Estimates, from a fitted model

For each compound: ML-estimated linear thermal expansion coefficient [10⁻⁶/K]; ML-estimated volume per atom [Å³]; ML-estimated melting temperature T_m [K]
AgP3Ge2: 7.7 20 1014
Ga1.002Fe0.0005Sr0.0025NaO2: 12.1 13.2 1668
NiSm2O4: 11.6 12.6 2177
Mo2TiAlN2: 8.6 11.6 2093
Cd12Rb7Sb12: 26.5 32 934
HfDyClO3: 8.2 15.3 2161
Fe0.7Rh1.3: 9.9 13.5 1796
In6Te2O15: 7.3 12.0 1820
Bi0.1La0.9PO4: 8.9 13.2 1657
NiZrSe: 11.5 16.4 1641
Ni0.21Zn0.79O: 11.8 10.2 1895
cubic Pd13La [Fm-3c]: 11.4 16.0 1746
Sr0.98Ba0.02Al2Si2O8: 6.1 13.5 1913
Br0.95Cl0.05: 50.0 33 261
FeNaSb: 24.3 22 1116
PrS4V: 11.3 22 1398
monoclinic LiO8TbW2 [C2/c]: 10.0 12.2 1528
LiGdW2O8: 11.2 12.3 1507
YbBi1.9Sb0.1: 16.4 30 1119
Al3Er2Cr4C3: 9.7 13.4 1907
Bi2Al2K2O7: 14.1 17.0 1280
La3Tb5O12: 10.6 15.5 2449
ScSiS3 [R-3]: 10.6 21 1432
W7SnNa3Cs9O28: 26.1 19.3 1159